Estimates, from a fitted model

# ML-estimated highest Γ-point phonon frequency [meV]; ML-estimated temperature of fusion [K]; ML-estimated Debye characteristic temperature [K]; ML-estimated formation enthalpy per atom [eV/atom]; ML-estimated thermal conductivity [W/(cm K)]
KFeP = 49.0, 1200, 296, -0.52, 0.068
SrP6 = 66.2, 1000, 293, -0.43, 0.028
Hf0.39Zr0.61SiO4 = 127, 2200, 659, -3.54, 0.10
CoH4C6I2N2 = 449, 660, 206, 0.02, 0.023
SrIr0.2Ti0.8O3 = 97.8, 2000, 470, -3.12, 0.026
Y5Ni3 = 22.5, 1100, 218, -0.35, 0.022
K11Tl3Au2Cl26 = 40.6, 630, 152, -1.51, 0.0059
LiNiAs = 42.4, 1100, 307, -0.52, 0.12
Cr2Fe3O7 = 84.0, 1900, 570, -1.99, 0.09
La4Ge6Pt5 = 26.7, 1700, 242, -1.03, 0.071
BaCdSn = 18.4, 1200, 197, -0.56, 0.015
Si0.93Ir0.07 = 57.9, 1300, 531, -0.09, 0.19
Ca3Sm2V2Si2O15 = 124, 1600, 467, -3.27, 0.019
ErMgO3 = 80.5, 2100, 504, -3.38, 0.049
K3Er2AlF12 = 72.9, 1100, 330, -3.90, 0.018
Er2Ge2Bi (space group I4/mmm) = 27.2, 1600, 224, -0.77, 0.09
La2Hg2Br2NCl3 = 62.5, 900, 160, -1.76, 0.0053
O4H9Br2Si = 406, 360, 231, -1.04, 0.011
Pb0.09Si0.91 = 64.5, 1200, 440, 0.06, 0.13
Mn0.66Fe0.34CO3 = 181, 1200, 503, -1.72, 0.035
K2NaYF6 = 61.9, 1200, 346, -3.61, 0.020
NdCu3I3Cl6 = 35.0, 650, 160, -1.12, 0.0060
Al3In4Sb7 = 39.6, 930, 237, -0.21, 0.053
Cd2F3Br = 43.7, 1100, 238, -2.09, 0.020